Surrogate-model predictions

At the estimated r2SCAN+rVV10 level, a ZrTe2(0001)/Ta2C(10-10) stack shows a work of separation of 1.89 J/m².